Rough figures, taken from calculations and perturbed at random

{"compound": "m-ZrO2", "system": "Ge at a site normally held by Zr and one Ge atom in place of a host Zr atom side by side", "method": "approximate HSE06", "ε(-2/-4) − E_V [eV]": 3.81}
{"compound": "NiSi2", "space_group": "Fm-3m", "system": "vacancy-mediated Pd diffusion, fluorite-type, on Ni's site, paired with a vacancy of Ni", "method": "approximate r2SCAN", "remark": "In r2SCAN the search met a form with two or more host atoms on other elements' sites, 2.0 eV under the path's top", "migration barrier (in all three dimensions) [eV]": 3.08}
{"compound": "m-HfO2", "system": "Sr at a site normally held by Hf paired with substitutional Al on the Hf site at nearest-neighbour distance", "method": "approximate HSE06", "remark": "the host may rearrange around Al_Hf–Sr_Hf(-1)", "transition level above valence band (-1/-3) [eV]": 2.59}
{"compound": "α-Al2O3", "system": "V_Al vacancy beside substitutional C on the Al sublattice", "method": "approximate HSE06", "remark": "the host may rearrange around C_Al–v_Al(-7); C_Al–v_Al(-7) may not be converged; the host may rearrange around C_Al(-3); v_Al can rearrange into a lower defect", "complex binding energy with E_F at the conduction band's bottom [eV]": -1.1}